formula; method; n-type Schottky barrier [eV]
film of Hf(0001) on CaWO4(001) (scheelite structure); ML-r2SCAN+rVV10 with HSE06 band edges; 1.00
film of CuAu(101) on KBr(001) (rock salt structure); ML-r2SCAN+rVV10 with HSE06 band edges; 2.63
film of Mg(0001) on C(001) (diamond structure); ML-r2SCAN+rVV10 with HSE06 band edges; 4.31
film of Ru(0001) on Ta2O5(111) (B-type pentoxide structure); ML-r2SCAN+rVV10 with HSE06 band edges; 1.25
film of Pt(001) on Y2SiO5(001) (X2 oxyorthosilicate structure); ML-r2SCAN+rVV10 with HSE06 band edges; 4.09
film of Sr(111) on KCl(001) (rock salt structure); ML-r2SCAN+rVV10 with HSE06 band edges; 1.02
film of Rh(111) on SnO2-ended BaSnO3(001) (cubic perovskite structure); ML-r2SCAN+rVV10 with HSE06 band edges; 0.33
film of Ir(111) on CaO(001) (rock salt structure); ML-r2SCAN+rVV10 with HSE06 band edges; 3.26
Pb(111) on BaF2(111) (fluorite structure); ML-r2SCAN+rVV10 with HSE06 band edges; 3.37
film of Tl(0001) on YTaO4(010) (M′-fergusonite structure); ML-r2SCAN+rVV10 with HSE06 band edges; 0.89
film of Al(111) on LaScO3(100) (orthorhombic perovskite structure); ML-r2SCAN+rVV10 with HSE06 band edges; 1.70
film of Ti(0001) on BaO-ended BaZrO3(001) (cubic perovskite structure); ML-r2SCAN+rVV10 with HSE06 band edges; 0.43